MgSr<sub>2</sub>Sb<sub>2</sub> (space group Cmc2<sub>1</sub>) by ML-r2SCAN+rVV10 => effective mass of holes 0.52 m0
V<sub>2</sub>TaAg<sub>2</sub>Se<sub>6</sub> (space group P-1) by ML-r²SCAN => effective mass of holes 1.67 m0